Machine-learning estimates, not calculations

surrogate r2SCAN+rVV10 predicts that body-centered cubic Ra(110) grown on TiSi2(001) (Cmcm) has an ideal work of separation (W_sep) of 1.3 J/m2.